# Output of a DFT surrogate for possibly hypothetical materials (not first-principles results)

When tetragonal PbSn2O6 (space group P42/mnm) is calculated with ML-DFT-r2SCAN, the ε∞ (r2SCAN) is 4.93. We ran ML-DFT-r2SCAN on hexagonal La3(SeO6)(BO3) (space group P63) and found that its high-frequency dielectric constant is 3.76. When tetragonal Ba4Hf3O10 (space group I4/mmm) is calculated with ML-DFT-HSE06, the high-frequency dielectric constant is 3.99. When monoclinic GeAs2O6 (space group Cc) is calculated with ML-DFT-r2SCAN, the high-frequency dielectric constant is 3.34. We ran ML-DFT-HSE06 on tetragonal Mg4Ni2GeO8 (space group I4/mmm) and found that its high-frequency dielectric constant is 3.47. When orthorhombic SrLi4V2F12 (space group P212121) is calculated with ML-r²SCAN+U and HSE06, the high-frequency dielectric constant is 2.17. When rhombohedral AgYSe2 (space group R-3m) is calculated with ML-r²SCAN+rVV10 and HSE06, the high-frequency dielectric constant is 7.26. When tetragonal HgMnAl4Se8 (space group P-4) is calculated with ML-r²SCAN+rVV10 and HSE06, the high-frequency dielectric constant is 5.87. We ran ML-HSE06, on the structure from r²SCAN+U on hexagonal K3MoO5 (space group P63mc) and found that its ion-clamped dielectric constant from the HSE06 hybrid functional is 2.51. When monoclinic Ge(PO4)(OH) (space group P21/c) is calculated with ML-DFT-r2SCAN, the ε∞ (r2SCAN) is 2.91. We ran ML-DFT-HSE06 on orthorhombic Sc4Zn12Hg3Te12Se9 (space group Imm2) and found that its high-frequency dielectric constant is 7.40. We ran ML-DFT-HSE06 on tetragonal Sr2MoO5 (space group I4mm) and found that its high-frequency dielectric constant is 3.13. When monoclinic ordered BeCdTe0.5Se1.5 (space group C2) is calculated with ML-HSEsol, the high-frequency dielectric constant is 6.32. We ran ML-DFT-r2SCAN on hexagonal Ca5(AsO4)3I (space group P63) and found that its ε∞ (r2SCAN) is 3.25. When orthorhombic Li6Ca3HfSn3O14 (space group Cmc21) is calculated with ML-DFT-r2SCAN, the high-frequency dielectric constant is 3.50. We ran ML-r²SCAN and HSE06 on tetragonal Ni2In2O5 (space group I-4m2) and found that its high-frequency dielectric constant is 4.42. When monoclinic Pb2ScSbSe6 (space group C2/m) is calculated with ML-DFT-HSE06, the high-frequency dielectric constant is 11.5. We ran ML-DFT-HSE06 on CaAcGaO4 (space group Pnma) and found that its high-frequency dielectric constant is 3.32. When orthorhombic ErTiO2N (space group I212121) is calculated with ML-DFT-HSE06, the high-frequency dielectric constant is 6.14. When trigonal SrZrTeO6 (space group P312) is calculated with ML-r²SCAN and HSE06, the high-frequency dielectric constant is 3.25. When triclinic C7H13InO2 (space group P-1) is calculated with ML-DFT-r2SCAN, the high-frequency dielectric constant is 2.63. We ran ML-DFT-r2SCAN on orthorhombic YGaAs2 (space group Pna21) and found that its high-frequency dielectric constant is 11.9. We ran ML-DFT-r2SCAN on monoclinic LiAsTeS (space group Cc) and found that its ε∞ (r2SCAN) is 12.4. When triclinic Sr2Sc(BO3)2Cl (space group P-1) is calculated with ML-DFT-HSE06, the high-frequency dielectric constant is 2.93.